# Estimates from a network trained on simulations for possibly hypothetical materials (not calculations)

monoclinic InAl<sub>2</sub>As<sub>3</sub>(010) surface (Cc) by ML-RPBE -> O adsorption energy (RPBE) 0.32 eV
orthorhombic GeOsSe (Pmn2<sub>1</sub>) by ML-r2SCAN and r2SCAN+rVV10 -> low-frequency dielectric constant 26.5
1L-BiOBr/PdTe<sub>2</sub> by ML-r2SCAN+rVV10 with HSE06 band edges (remark: this method failed a lab check) -> Φ<sub>Bn</sub> -0.07 eV
rhombohedral BaYNb<sub>2</sub>O<sub>3</sub>N<sub>3</sub> (R3) by ML-HSE06 hybrid DFT -> estimated band gap 2.85 eV
Ru<sub>3</sub>Ir/SiO<sub>2</sub> by ML-r2SCAN meta-GGA (remark: a learned potential made the glass; this method failed a lab check) -> effective metal work function 4.45 eV
R-3 Ba<sub>2</sub>BiSbO<sub>6</sub>(10-14)/C2/m In<sub>2</sub>Ge<sub>2</sub>O<sub>7</sub>(010) by ML-r2SCAN+rVV10 with HSE06 band edges -> valence band step from In<sub>2</sub>Ge<sub>2</sub>O<sub>7</sub> to Ba<sub>2</sub>BiSbO<sub>6</sub> 2.28 eV
Sn(100) on NbN(001) (rock salt structure) by ML-r2SCAN+rVV10 (remark: this method failed a lab check) -> interface separation energy 1.25 J m-2
Pm-3m LaPd<sub>3</sub>(110)/Pnma SrY<sub>2</sub>O<sub>4</sub>(001) by ML-r2SCAN+rVV10 (remark: this method failed a lab check) -> work of separation per unit area 1.61 J m-2
hexagonal Ti<sub>7</sub>Ag (P-6m2) by ML-r2SCAN meta-GGA -> estimated band gap 0.00 eV
Sr6InSn2O12 (C2/m), (10-2) surface by ML-r2SCAN meta-GGA -> γ<sub>surf</sub> 0.94 J m-2
F-43m InP(110)/R-3m NaHoS<sub>2</sub>(0001) by ML-r2SCAN+rVV10 with HSE06 band edges (remark: 4f levels left out) -> valence band step from NaHoS<sub>2</sub> to InP -0.62 eV
tetragonal Ca<sub>3</sub>Al<sub>4</sub>Ga<sub>2</sub>Se<sub>12</sub> (P4/nbm), Al antisite on the Se site (Al<sub>Se</sub>) by ML-HSE06 hybrid DFT (remark: further charges may be stable) -> (0/+) CTL above the VBM 1.98 eV
amorphous Sc35Sr31Ta17Si17 oxide by ML-HSE06 hybrid DFT (remark: a learned potential made the glass) -> estimated electronic gap counting tail states 5.18 eV
1L-SnS/Tl(10-10) by ML-r2SCAN+rVV10 -> work of separation without relaxation 0.45 J m-2
orthorhombic CrFeW<sub>2</sub> (Pmm2) by ML-r2SCAN meta-GGA -> shear modulus of elasticity 113 GPa
orthorhombic Ca<sub>2</sub>PtH<sub>4</sub>(001) surface (Pmmn), from the bulk band edges by ML-HSE06 hybrid DFT -> ionisation energy 3.86 eV
rhombohedral Bi<sub>2</sub>TeSe<sub>2</sub> (R3m), Te antisite on the Bi site (Te<sub>Bi</sub>) by ML-r2SCAN+rVV10 with HSE06 band edges (remark: further charges may be stable) -> (0/+) CTL above the VBM 0.88 eV
C2/c Y<sub>2</sub>MoO<sub>6</sub>(100)/I4/mmm Sr<sub>2</sub>TiO<sub>4</sub>(001) by ML-r2SCAN+rVV10 (remark: this method failed a lab check) -> work of separation per unit area 1.14 J m-2
monoclinic Au<sub>2</sub>GaSn<sub>2</sub> (P2<sub>1</sub>/m) by ML-r2SCAN meta-GGA -> Drude plasma frequency 5.90 eV
LaGaO<sub>3</sub>/Ba<sub>0.5</sub>Sr<sub>0.5</sub>Zr<sub>0.75</sub>Sn<sub>0.25</sub>O<sub>3</sub> heterostructure on a (001) SrSnO<sub>3</sub> substrate by an ML model of a dielectric-dependent hybrid + SOC (remark: this method failed a lab check) -> conduction band step from LaGaO<sub>3</sub> to Ba<sub>0.5</sub>Sr<sub>0.5</sub>Zr<sub>0.75</sub>Sn<sub>0.25</sub>O<sub>3</sub> 0.22 eV
monoclinic Y<sub>2</sub>Sc<sub>6</sub>Ga<sub>4</sub>Ni<sub>3</sub>O<sub>9</sub>(001) surface (P2/m) by ML-r2SCAN meta-GGA -> workfunction 3.83 eV
orthorhombic Rb<sub>2</sub>NaAu<sub>2</sub> (Immm) by ML-r2SCAN meta-GGA -> Drude plasma frequency 3.38 eV
R-3m Ba<sub>3</sub>P<sub>2</sub>O<sub>8</sub>(0001)/P6<sub>3</sub>mc MgTe(10-10) by ML-r2SCAN+rVV10 with HSE06 band edges -> valence band step from MgTe to Ba<sub>3</sub>P<sub>2</sub>O<sub>8</sub> -1.48 eV
amorphous germanium-antimony-tellurium-selenium (7 at.% Ge, 6 at.% Sb, 70 at.% Te and 17 at.% Se) by an ML model of a learned potential -> ρ<sub>mass</sub> 5.48 g/cc